{"compound": "KLuMg6Se2Po6", "space_group": "No. 166", "system": "temperature: 300", "method": "ML-DFT (r2SCAN)", "average lattice thermal conductivity κ_L at room temperature without isotope scattering (Boltzmann transport equation, r2SCAN) [W/m-K]": 2.3}
{"compound": "FeAu2CrS4", "space_group": "No. 164", "system": "S-site P (P_{S}), at the chemical potential limit most favorable to the defect", "method": "ML-r2SCAN with HSE06 band edges", "remark": "further charges may be stable", "formation energy (E_F = E_g/2) [eV]": 1.2}
{"compound": "junction between AgNbO3 and Ba0.5Sr0.5Hf0.25Ti0.75O3, (001) orientation, at the in-plane lattice constant of CaSnO3", "method": "an ML model of a dielectric-dependent hybrid + SOC", "remark": "this method failed a lab check", "conduction band offset of Ba0.5Sr0.5Hf0.25Ti0.75O3 with respect to AgNbO3 [eV]": 0.6}
{"compound": "Ce2Np2Br17N3", "space_group": "No. 26", "method": "ML-r2SCAN+rVV10", "E_form [eV per atom]": -1.3}
{"compound": "Ba8TaV3Ni8", "space_group": "No. 65", "method": "ML-DFT (r2SCAN)", "plasma frequency [eV]": 1.7}
{"compound": "C12H12Cl2CdN2O2", "space_group": "No. 2", "method": "ML-r2SCAN and r2SCAN+rVV10", "optical dielectric constant": 3.1}
{"compound": "AuInSe2", "space_group": "No. 43", "method": "ML-r2SCAN+rVV10", "shear modulus μ [GPa]": 10}
{"compound": "La6YFePd8", "space_group": "No. 115", "system": "(100) surface", "method": "ML-DFT (r2SCAN)", "vacuum work function [eV]": 3.1}
{"compound": "Sc3InO6", "space_group": "No. 36", "system": "(110) surface", "method": "an ML model of the study of adsorption in HSE06+D4 (starting from r2SCAN's structures)", "ΔE_ads(OH) at the HSE06-D4 level [eV]": 1.3}
{"compound": "Pd(111)/Sb2O3(100)", "method": "ML-r2SCAN+rVV10 with HSE06 band edges", "Schottky barrier to the conduction band [eV]": 1.6}
{"compound": "amorphous In51Si26Zn16Ga7 oxide", "method": "ML-r2SCAN with HSE06's shift", "remark": "a learned potential made the glass; this method failed a lab check", "estimated Tauc-plot optical bandgap [eV]": 2.9}
{"compound": "Ca4PI5", "space_group": "No. 12", "method": "ML-DFT (r2SCAN)", "bulk modulus [GPa]": 20}
{"compound": "La2InSe", "space_group": "No. 63", "system": "(101) surface", "method": "ML-r2SCAN+rVV10", "E_surf [J m-2]": 0.8}
{"compound": "Cu2MnSiS4", "space_group": "No. 121", "method": "ML-r2SCAN and r2SCAN+rVV10", "optical dielectric constant": 6.7}
{"compound": "SrP2", "space_group": "No. 14", "system": "P-site Li (Li_{P})", "method": "ML-r2SCAN with HSE06 band edges", "remark": "further charges may be stable", "acceptor ionization energy (-1/0) [eV]": 0.8}
{"compound": "CdGa4P4S", "space_group": "No. 160", "system": "Ga-site vanadium", "method": "ML-DD-RSH-CAM", "remark": "further charges may be stable", "(0/+1) thermodynamic transition level above the valence band edge [eV]": 0.0}